| compound | symmetry | case | functional | remark | result |
|---|---|---|---|---|---|
| CsErSiS4 | P2_12_12_1 | - | ML-r2SCAN+rVV10 | - | formation energy from the elements -1.69 eV/atom |
| potassium silver ruthenium oxide K2Ag2RuO4 | P2_1/c | - | ML-r²SCAN | - | incompressibility 42.9 GPa |
| YSi on diamond(110) | - | - | ML-r²SCAN | - | specific interface energy γi 3.74 J/m2 |
| titanium tin oxide TiSn7O16 | Immm | In substitutional on Sn (In_Sn) | an ML model of the study of a defect (r2SCAN, against HSE06's band edges) | further charges may be stable | E_form (mid-gap Fermi level, growth conditions favoring the defect) 1.04 eV |
| CsIrSe2 | P-3m1 | (0001) surface | ML-r2SCAN+rVV10 | - | valence band maximum below the vacuum level 1.31 eV |
| amorphous 63.9Al2O3–36.1BaO (mol%) | - | - | ML-r2SCAN+rVV10 | a learned potential made the glass | mass per unit volume 3.68 g cm⁻³ |
| CaYTeSe | F-43m | Se–Te antisite pair, charge: 0 | ML-r²SCAN | - | total energy change on exchanging the positions of two nearby atoms -0.12 eV |
| bcc Mo(100) on a cubic ScN(100) substrate | - | - | ML-r2SCAN+rVV10 with HSE06 band edges | this method failed a lab check | n-type SBH -0.01 eV |
| ZnCd(SeO4)2 | P-4 | - | ML-HSE06 | - | estimated E_gap 4.50 eV |
| 4H-SiC channel with a Si0.8P0.2O1.28N0.55 dielectric | - | - | ML-r2SCAN with hybrid band edges | a learned potential made the glass; this method failed a lab check | conduction band lineup (Si0.8P0.2O1.28N0.55 measured from 4H-SiC) 2.94 eV |
| Zn3Tl on a ZrO2 substrate | - | - | ML-r²SCAN | a learned potential made the glass; this method failed a lab check | WF_eff 3.91 eV |
| Ra2NdSbO6 | R-3 | - | ML-HSE06 | - | formation energy from the elements -2.63 eV/atom |